Estimates from a network trained on simulations for possibly hypothetical materials (not simulated directly)

At the ML-HSE06+SOC level, the Al0.3125Ga0.6875As0.875Sb0.125/In0.0625Al0.1875Ga0.75As0.75Sb0.25 interface, strained to ZnTe (001) (remark: this method failed a lab check) shows an Ec(second layer) - Ec(first layer) of -0.06 eV.